Machine-learning estimates, not calculations

{"formula": "Pm-3m ThRh3(111) on I4/mmm Rb2HgO2(001)", "xc": "ML-estimated r²SCAN+rVV10", "remark": "this method failed a lab check: work of separation", "work of interfacial separation [J/m^2]": 0.75}
{"formula": "rhombohedral BiFeO3(11-20) deposited on cubic PbSe(110)", "xc": "ML-estimated r²SCAN+rVV10", "work of interfacial separation [J/m^2]": 1.03}
{"formula": "orthorhombic Ta5B6(010) deposited on rhombohedral MoS2(0001)", "xc": "ML-estimated r²SCAN+rVV10", "remark": "this method failed a lab check: work of separation", "work of interfacial separation [J/m^2]": 0.47}
{"formula": "Im-3 IrP3(100) on Fm-3m BaO(100)", "xc": "ML-estimated r²SCAN+rVV10", "work of interfacial separation [J/m^2]": 1.14}
{"formula": "tetragonal TiAl3(112) deposited on tetragonal Pd4S(001)", "xc": "ML-estimated r²SCAN+rVV10", "work of interfacial separation [J/m^2]": 4.24}
{"formula": "tetragonal HgCdTe2(100) [zincblende (110)] deposited on tetragonal BiOBr(001)", "xc": "ML-estimated r²SCAN+rVV10", "work of interfacial separation [J/m^2]": 0.17}
{"formula": "orthorhombic Y4C5(110) deposited on bcc Li(100)", "xc": "ML-estimated r²SCAN+rVV10", "work of interfacial separation [J/m^2]": 1.42}
{"formula": "cubic ScPd3(100) deposited on γ-Bi2MoO6(100)", "xc": "ML-estimated r²SCAN+rVV10", "remark": "this method failed a lab check: work of separation", "work of interfacial separation [J/m^2]": 2}
{"formula": "fcc Al(100) deposited on hexagonal WC(11-20)", "xc": "ML-estimated r²SCAN+rVV10", "work of interfacial separation [J/m^2]": 3.78}
{"formula": "monoclinic BiSe2(100) deposited on tetragonal AlInAs2(112) [zincblende (110)]", "xc": "ML-estimated r²SCAN+rVV10", "work of interfacial separation [J/m^2]": 0.86}
{"formula": "rhombohedral TlErS2(0001) deposited on orthorhombic Cs2Se3(110)", "xc": "ML-estimated r²SCAN+rVV10", "work of interfacial separation [J/m^2]": 0.3}
{"formula": "C15 ScNi2(100) deposited on orthorhombic perovskite NaMgF3(101)", "xc": "ML-estimated r²SCAN+rVV10", "remark": "this method failed a lab check: work of separation", "work of interfacial separation [J/m^2]": 1.09}
{"formula": "rutile RuO2(101) deposited on cubic LaZn(110)", "xc": "ML-estimated r²SCAN+rVV10", "work of interfacial separation [J/m^2]": 3.23}
{"formula": "cubic ZrC(100) deposited on cubic HfRu(100)", "xc": "ML-estimated r²SCAN+rVV10", "work of interfacial separation [J/m^2]": 5.02}
{"formula": "tetragonal Cs2HgO2(001) deposited on tetragonal K2MgH4(001)", "xc": "ML-estimated r²SCAN+rVV10", "work of interfacial separation [J/m^2]": 0.21}
{"formula": "hexagonal LiPd(10-10) deposited on zircon-type HfSiO4(100)", "xc": "ML-estimated r²SCAN+rVV10", "remark": "this method failed a lab check: work of separation", "work of interfacial separation [J/m^2]": 1.13}
{"formula": "tetragonal MoO2(100) deposited on monoclinic HfS3(001)", "xc": "ML-estimated r²SCAN+rVV10", "remark": "this method failed a lab check: work of separation", "work of interfacial separation [J/m^2]": 0.23}
{"formula": "P63/mmc Ru(10-10) on Cmcm TiSi2(001)", "xc": "ML-estimated r²SCAN+rVV10", "work of interfacial separation [J/m^2]": 5.1}
{"formula": "cubic ScAuSn(110) deposited on cubic K2O(110)", "xc": "ML-estimated r²SCAN+rVV10", "work of interfacial separation [J/m^2]": 2.09}
{"formula": "I41md TaAs(103) on Pm-3m NiAl(110)", "xc": "ML-estimated r²SCAN+rVV10", "work of interfacial separation [J/m^2]": 1.89}
{"formula": "monoclinic MoO2(100) deposited on monoclinic Bi2O3(010)", "xc": "ML-estimated r²SCAN+rVV10", "remark": "this method failed a lab check: work of separation", "work of interfacial separation [J/m^2]": 0.77}
{"formula": "P63/mcm Zr5Si3(10-10) on Cmc21 BaMgF4(010)", "xc": "ML-estimated r²SCAN+rVV10", "remark": "this method failed a lab check: work of separation", "work of interfacial separation [J/m^2]": 0.98}
{"formula": "Pm-3m TmTl(111) on Pnnm CuSe2(101)", "xc": "ML-estimated r²SCAN+rVV10", "work of interfacial separation [J/m^2]": 3.02}
{"formula": "bcc Mo(111) deposited on rhombohedral Bi(0001)", "xc": "ML-estimated r²SCAN+rVV10", "work of interfacial separation [J/m^2]": 2.17}
{"formula": "D03 Fe3Si(111) deposited on orthorhombic Cs2P3(111)", "xc": "ML-estimated r²SCAN+rVV10", "remark": "this method failed a lab check: work of separation", "work of interfacial separation [J/m^2]": 1.08}
{"formula": "I41md NbP(001) on Fm-3m Pb(100)", "xc": "ML-estimated r²SCAN+rVV10", "work of interfacial separation [J/m^2]": 2.32}
{"formula": "rutile IrO2(100) deposited on hexagonal LaGa2(0001)", "xc": "ML-estimated r²SCAN+rVV10", "work of interfacial separation [J/m^2]": 4.93}
{"formula": "P63/mmc ZrNi3(10-10) on P-3c1 Mg4Nb2O9(0001)", "xc": "ML-estimated r²SCAN+rVV10", "remark": "this method failed a lab check: work of separation", "work of interfacial separation [J/m^2]": 1.78}
{"formula": "Rh(001) deposited on W-terminated WC(0001)", "xc": "ML-estimated r²SCAN+rVV10", "remark": "this method has passed no lab check, and failed one on pairs that react", "work of separation (WoS) [J/m^2]": 6.04}
{"formula": "CsCl-type PrHg(110) deposited on tetragonal SrO2(001)", "xc": "ML-estimated r²SCAN+rVV10", "remark": "this method failed a lab check: work of separation", "work of interfacial separation [J/m^2]": 2.91}
{"formula": "rock-salt LiI(110) deposited on tetragonal BaMoO4(101)", "xc": "ML-estimated r²SCAN+rVV10", "work of interfacial separation [J/m^2]": 0.42}
{"formula": "Li(110) on NbB(111) (CrB structure)", "xc": "ML-estimated r²SCAN+rVV10", "remark": "this method has passed no lab check, and failed one on pairs that react", "work of separation (WoS) [J/m^2]": 2.16}